ordered AlGaZn₀.₅Hg₂.₅Se₆ (P4̄2m, No. 111) | ML-r2SCAN+rVV10 | hole density of states mass 1.63 m_e
C₂H₃KP₄O₄ (P2₁/c, No. 14) | ML-r2SCAN+rVV10 | hole density of states mass 6.2 m_e